Predictions of a model fitted to DFT.

When the In0.375Al0.625As0.5Sb0.5/AlP heterojunction on GaSb(110) is calculated with ML-HSE06+SOC (remark: this method failed a lab check), the electron barrier from the first layer into the second is -0.6 eV. We ran ML-HSE06+SOC on the In0.4375Al0.1875Ga0.375P/AlGaAs (Al content 6.25%) heterojunction on GaAs(001) (remark: this method failed a lab check) and found that its electron barrier from the first layer into the second is -0.3 eV. We ran ML-HSE06+SOC on Zn0.125Cd0.875Se/Zn0.25Mg0.75Se0.75Te0.25 on CdSe(001) (remark: this method failed a lab check) and found that its electron barrier from the first layer into the second is 1.0 eV. When GaSb/GaAs0.5625P0.4375 on InP(110) is calculated with ML-HSE06+SOC (remark: this method failed a lab check), the electron barrier from the first layer into the second is -0.4 eV. When the GaAsP (P content 6.25%)/AlAs heterojunction on InP(001) is calculated with ML-HSE06+SOC (remark: this method failed a lab check), the electron barrier from the first layer into the second is 0.3 eV. When the InGaAs (In content 31.25%)/GaAsSb (Sb content 37.5%) heterojunction on GaAs(110) is calculated with ML-HSE06+SOC (remark: this method failed a lab check), the electron barrier from the first layer into the second is 0.3 eV. We ran ML-HSE06+SOC on the GaP/In0.5Al0.3125Ga0.1875As0.125P0.875 heterojunction on GaAs0.875P0.125(001) (remark: this method failed a lab check) and found that its electron barrier from the first layer into the second is 0.2 eV. We ran ML-HSE06+SOC on In0.3125Ga0.6875P/Ge0.96875Sn0.03125 on GaAs(001) (remark: this method failed a lab check) and found that its electron barrier from the first layer into the second is -0.3 eV.